Calculated results with some random noise added

| formula | system | theory | remark | +1/0 level, VBM-referenced [eV] |
|---|---|---|---|---|
| monoclinic HfO2 | Si on Hf's site next to Sr on Hf's site | approximate HSE06 | the host may rearrange around Si_Hf–Sr_Hf(+1); a lower state of Si_Hf–Sr_Hf(+1) may be missing; the host may rearrange around Si_Hf–Sr_Hf(0) | 0.46 |